Calculated results with some random noise added

Crystal, Space group, System, Functional, Remark, Result
4H-carborundum, -, fluorine-boron pair (Fᵢ–B(Si)), approximate HSE06, B_Si–F_i can rearrange into a lower defect, (0/2-) level's depth below the conduction band minimum 0.88 eV
CdTe (cadmium(II) telluride), -, gallium-chlorine pair (Ga(Cd)–Cl(Te)), approximate HSE06, -, (2+/0) level's depth below the conduction band minimum 0.52 eV
α-quartz silicon(IV) oxide, P3₂21, magnesium at the silicon position (Mg(Si)), approximate HSE06, the host may rearrange around Mg_Si(+1); a lower state of Mg_Si(+1) may be missing; the host may rearrange around Mg_Si(0), (+/0) level's depth below the conduction band minimum 6.69 eV
HfO2, Pca21, F on O's site next to Mg on Hf's site, approximate HSE06, the host may rearrange around F_O–Mg_Hf(+1), (+/-) level's depth below the conduction band minimum 5.59 eV
GaP (gallium monophosphide), -, vacancy-cadmium pair (V(P)–Cd(Ga)), approximate HSE06, -, (2+/0) level's depth below the conduction band minimum 1.65 eV
diamond-cubic Ge, Fd-3m, Al on Ge's site next to In on Ge's site, approximate HSE06, -, (0/-) level's depth below the conduction band minimum 0.44 eV